Surrogate-model predictions

## L12 NbRh3(111)/rhombohedral Zr3O(0001) junction
ML-predicted r2SCAN+rVV10 results
work of separation W_sep: 5 J/m^2

## Cmce CoGe2(111) on Fd-3m Si(100)
ML-predicted r2SCAN+rVV10 results
remark: this method failed a lab check: work of separation
work of separation W_sep: 2.1 J/m^2

## γ′-Cu3Al(001)/tetragonal TiAl(101) junction
ML-predicted r2SCAN+rVV10 results
work of separation W_sep: 3.4 J/m^2

## Tl(0001) coating on Sc2Si2O7(110)
ML-predicted r2SCAN+rVV10 results
remark: this method failed a lab check: a work of adhesion's change between two substrates
work of separation W_sep: 0.4 J/m^2

## P63/mmc Hf(10-11) on P63/mmc CuScO2(10-10)
ML-predicted r2SCAN+rVV10 results
remark: this method failed a lab check: work of separation
work of separation W_sep: 3.3 J/m^2

## delafossite PtCoO2(11-20)/cubic InSb(100) junction
ML-predicted r2SCAN+rVV10 results
remark: this method failed a lab check: work of separation
work of separation W_sep: 1.6 J/m^2

## tetragonal CoSn2(101)/delafossite PtCoO2(01-12) junction
ML-predicted r2SCAN+rVV10 results
work of separation W_sep: 1.8 J/m^2

## antifluorite Ir2P(110)/pyrite-type CuS2(110) junction
ML-predicted r2SCAN+rVV10 results
work of separation W_sep: 2.4 J/m^2

## monoclinic Nb2Se(001)/β-ThCl4(101) junction
ML-predicted r2SCAN+rVV10 results
remark: this method failed a lab check: work of separation
work of separation W_sep: 0.7 J/m^2

## TiSi2(021) (Cmcm)/cubic Li2Se(111) junction
ML-predicted r2SCAN+rVV10 results
remark: this method failed a lab check: work of separation
work of separation W_sep: 0.4 J/m^2

## C15 MgCu2(111)/MAX-phase V2GaC(0001) junction
ML-predicted r2SCAN+rVV10 results
work of separation W_sep: 4.3 J/m^2

## antifluorite Ir2P(111)/hexagonal MgB2(10-10) junction
ML-predicted r2SCAN+rVV10 results
work of separation W_sep: 4.1 J/m^2